Approximate values from a learned model for possibly hypothetical materials (not simulated directly):

Within ML-HSE06 + SOC, the ZnCdSe (31.25% Zn)/In0.6875Ga0.3125As0.5P0.5 heterojunction on InP(001) (remark: this method failed a lab check) is found to have a valence band discontinuity ΔE_v (positive if higher in Zn0.3125Cd0.6875Se) of -0.59 eV.

Within ML-HSE06 + SOC, the ZnCdSe (31.25% Zn)/In0.125Ga0.875As0.625P0.375 heterojunction on Ge(110) (remark: this method failed a lab check) is found to have a valence band discontinuity ΔE_v (positive if higher in Zn0.3125Cd0.6875Se) of -0.49 eV.

the ZnMgS (6.25% Zn)/InAlAs (50% In) heterojunction on InP(001) was studied in ML-HSE06 + SOC (remark: this method failed a lab check), where its valence band discontinuity ΔE_v (positive if higher in Zn0.0625Mg0.9375S) equals -1.96 eV.

Within ML-HSE06 + SOC, ZnS0.375Se0.1875Te0.4375/GaAs0.75Sb0.25 on GaP(001) (remark: this method failed a lab check) is found to have a valence band discontinuity ΔE_v (positive if higher in ZnS0.375Se0.1875Te0.4375) of -0.82 eV.

the AlGaAs (87.5% Al)/SiGe (59.375% Ge) heterojunction on Ge(110) was studied in ML-HSE06 + SOC (remark: this method failed a lab check), where its valence band discontinuity ΔE_v (positive if higher in Al0.875Ga0.125As) equals -0.86 eV.

the AlGaP (87.5% Al)/AlAsP (43.75% P) heterojunction on GaP0.9375Sb0.0625(001) was studied in ML-HSE06 + SOC (remark: this method failed a lab check), where its valence band discontinuity ΔE_v (positive if higher in Al0.875Ga0.125P) equals -0.34 eV.

Within ML-HSE06 + SOC, the GaAsP (37.5% P)/AlAsP (87.5% P) heterojunction on Al0.75Ga0.25As(001) (remark: this method failed a lab check) is found to have a valence band discontinuity ΔE_v (positive if higher in GaAs0.625P0.375) of 0.74 eV.

In0.5625Ga0.4375As0.3125P0.6875/Cd0.125Mg0.875S0.625Se0.375 on GaAs(001) was studied in ML-HSE06 + SOC (remark: this method failed a lab check), where its valence band discontinuity ΔE_v (positive if higher in In0.5625Ga0.4375As0.3125P0.6875) equals 1.68 eV.

Within ML-HSE06 + SOC, the germanium/Hg0.25Zn0.75S0.5Te0.5 heterojunction on Si(001) (remark: this method failed a lab check) is found to have a valence band discontinuity ΔE_v (positive if higher in Ge) of 0.73 eV.

the germanium/GaAsP (6.25% P) heterojunction on In0.375Al0.625As(001) was studied in ML-HSE06 + SOC (remark: this method failed a lab check), where its valence band discontinuity ΔE_v (positive if higher in Ge) equals 0.52 eV.

the In0.375Al0.4375Ga0.1875P/In0.125Al0.875As0.375P0.625 heterojunction on GaAs(001) was studied in ML-HSE06 + SOC (remark: this method failed a lab check), where its valence band discontinuity ΔE_v (positive if higher in In0.375Al0.4375Ga0.1875P) equals 0.01 eV.

the ZnCdSe (18.75% Zn)/HgCdS (18.75% Hg) heterojunction on InP(110) was studied in ML-HSE06 + SOC (remark: this method failed a lab check), where its valence band discontinuity ΔE_v (positive if higher in Zn0.1875Cd0.8125Se) equals 0.50 eV.

In0.375Ga0.625As/AlAs0.375P0.625 on In0.625Al0.375As(001) was studied in ML-HSE06 + SOC (remark: this method failed a lab check), where its valence band discontinuity ΔE_v (positive if higher in In0.375Ga0.625As) equals 0.53 eV.

Within ML-HSE06 + SOC, MgS/In0.0625Al0.9375As0.75P0.25 on In0.25Ga0.75As(001) (remark: this method failed a lab check) is found to have a valence band discontinuity ΔE_v (positive if higher in MgS) of -2.06 eV.

Within ML-HSE06 + SOC, the In0.5625Al0.3125Ga0.125P/CdMgS (12.5% Cd) heterojunction on InAs(001) (remark: this method failed a lab check) is found to have a valence band discontinuity ΔE_v (positive if higher in In0.5625Al0.3125Ga0.125P) of 1.55 eV.

Al0.25Ga0.75Sb/CdSe on Zn0.125Cd0.875Se(001) was studied in ML-HSE06 + SOC (remark: this method failed a lab check), where its valence band discontinuity ΔE_v (positive if higher in Al0.25Ga0.75Sb) equals 1.40 eV.

the InGaAs (25% In)/aluminum arsenide heterojunction on GaAs0.5625P0.4375(001) was studied in ML-HSE06 + SOC (remark: this method failed a lab check), where its valence band discontinuity ΔE_v (positive if higher in In0.25Ga0.75As) equals 0.70 eV.

Within ML-HSE06 + SOC, the AlAsSb (93.75% Sb)/In0.375Al0.625As0.375Sb0.625 heterojunction on GaSb(001) (remark: this method failed a lab check) is found to have a valence band discontinuity ΔE_v (positive if higher in AlAs0.0625Sb0.9375) of -0.02 eV.

Within ML-HSE06 + SOC, the GaAsP (87.5% P)/InAlP (12.5% In) heterojunction on GaAs(110) (remark: this method failed a lab check) is found to have a valence band discontinuity ΔE_v (positive if higher in GaAs0.125P0.875) of 0.59 eV.

ZnS0.75Se0.25/AlAs0.5P0.5 on ZnS0.75Se0.25(110) was studied in ML-HSE06 + SOC (remark: this method failed a lab check), where its valence band discontinuity ΔE_v (positive if higher in ZnS0.75Se0.25) equals -0.87 eV.

the In0.6875Al0.1875Ga0.125P/In0.375Ga0.625As0.5Sb0.5 heterojunction on GaSb(110) was studied in ML-HSE06 + SOC (remark: this method failed a lab check), where its valence band discontinuity ΔE_v (positive if higher in In0.6875Al0.1875Ga0.125P) equals -0.62 eV.

AlP0.875Sb0.125/MgS0.8125Se0.1875 on GaAs(001) was studied in ML-HSE06 + SOC (remark: this method failed a lab check), where its valence band discontinuity ΔE_v (positive if higher in AlP0.875Sb0.125) equals 1.99 eV.

the aluminum antimonide/Al0.875Ga0.125As0.1875Sb0.8125 heterojunction on GaP(001) was studied in ML-HSE06 + SOC (remark: this method failed a lab check), where its valence band discontinuity ΔE_v (positive if higher in AlSb) equals 0.11 eV.

Within ML-HSE06 + SOC, the In0.4375Al0.5625As0.8125Sb0.1875/InAlAs (75% In) heterojunction on InAs(110) (remark: this method failed a lab check) is found to have a valence band discontinuity ΔE_v (positive if higher in In0.4375Al0.5625As0.8125Sb0.1875) of 0.08 eV.